Rough figures, taken from calculations and perturbed at random

approximate HSE06 gives the F-Sn pair (F<sub>N</sub>–Sn<sub>Ga</sub>) in wurtzite GaN (P6<sub>3</sub>mc, No. 186) a binding energy (positive = bound) for F<sub>N</sub>[0] + Sn<sub>Ga</sub>[+] -> (F<sub>N</sub>-Sn<sub>Ga</sub>)[+] of 1.46 eV.

approximate HSE06 predicts that the N-H pair (N<sub>Se</sub>–H<sub>i</sub>) in 2H-WSe<sub>2</sub> has a binding energy (positive = bound) for N<sub>Se</sub>[-] + H<sub>i</sub>[+] -> (N<sub>Se</sub>-H<sub>i</sub>)[0] of 2.45 eV.